Machine-learning estimates, not calculations

- cubic AsGa, Hf(Ga)–P(Ga) complex: ML-DFT-HSE06 binding energy (positive if they attract) (between neutral defects) 0.34 eV
- wurtzite ZnO in P63mc, interstitial C next to interstitial Co: estimated DFT-HSE06 (remark: shallow levels aren't counted) transition level above valence band (+2/+1) 1.32 eV
- 2H-AlN, Sn(Al)–Be(i) complex: ML-predicted DFT-HSE06 (remark: shallow levels aren't counted) transition level above valence band (+1/-1) 4.58 eV
- HfO2 in P21/c, diffusion of interstitial Sc, monoclinic, triply positive: surrogate DFT-r2SCAN migration barrier 2.38 eV
- zinc-blende GaP, As(Ga)–Hf(Ga) complex: ML-estimated DFT-HSE06 (remark: shallow levels aren't counted) transition level above valence band (+3/+2) 0.43 eV
- 4H-CSi, B(Si)–Be(C) complex: estimated DFT-HSE06 (remark: shallow levels aren't counted) transition level above valence band (+1/0) 0.58 eV
- O2Zr in P21/c, v(O)-mediated Te(O) diffusion, monoclinic, doubly positive: estimated DFT-r2SCAN migration barrier 2.79 eV
- monoclinic Ga2O3, I(O)–S(O) complex: ML-DFT-HSE06 binding energy (positive if they attract) (between neutral defects) 0.15 eV
- cubic SZn, P(Zn)–v(S) complex: ML-estimated DFT-HSE06 binding energy (positive if they attract) (P_Zn(-1) + v_S(0) → P_Zn–v_S(-1)) 1.16 eV
- α-Al2O3 in R-3c, Sn on Al's site next to a vacancy of O: ML-predicted DFT-HSE06 binding energy (positive if they attract) (between neutral defects) 2.37 eV
- ordered Hf0.5Zr0.5O2 in Pc, B(Hf)–Na(Hf) complex, ordered arrangement of the alloy atoms: estimated DFT-HSE06 binding energy (positive if they attract) (B_Hf(-1) + Na_Hf(-3) → B_Hf–Na_Hf(-4)) 0.26 eV
- BN in F-43m, F on N's site next to interstitial H: ML-predicted DFT-HSE06 (remark: shallow levels aren't counted) transition level above valence band (+3/+1) 1.2 eV
- bixbyite In2O3 in Ia-3, Si(In)–Sr(In) complex: ML-DFT-HSE06 (remark: shallow levels aren't counted) transition level above valence band (+2/+1) 0.33 eV
- cubic Y2O3 in Ia-3, C on O's site next to Ge on Y's site: surrogate DFT-HSE06 (remark: shallow levels aren't counted) transition level above valence band (+3/+1) 3.01 eV
- romarchite (OSn), Li(i)–N(i) complex: estimated DFT-HSE06 (remark: shallow levels aren't counted) transition level above valence band (+2/0) 0.03 eV
- α-quartz GeO2 in P3121, Na on Ge's site next to Sr on Ge's site: estimated DFT-HSE06 binding energy (positive if they attract) (Fermi level at the host's own trapped hole's level) -2.31 eV